Surrogate-model predictions

[surrogate r2SCAN+rVV10] In(101) deposited on PbS(111) (remark: this method failed a lab check: work of separation): separation work = 0.62 J/m^2
[surrogate r2SCAN+rVV10] BaAg5(11-21) deposited on W5Si3(101): separation work = 2.62 J/m^2
[surrogate r2SCAN+rVV10] YMg(100) deposited on PrMg2(100): separation work = 1.88 J/m^2
[surrogate r2SCAN+rVV10] Bi(0001) deposited on Nb21S8(110): separation work = 2.34 J/m^2